Machine-learning estimates, not calculations

| compound | method | remark | result |
|---|---|---|---|
| AgMg(110) on top of rutile-type GeO$_{2}$(110) | surrogate r2SCAN+rVV10 | this method failed a lab check: a work of adhesion's change between two substrates | work of interfacial separation per unit area 1.57 J/m^2 |
| TaNi$_{2}$(001)/Hf(10-10) interface | surrogate r2SCAN+rVV10 | - | interface separation energy 4.59 J/m^2 |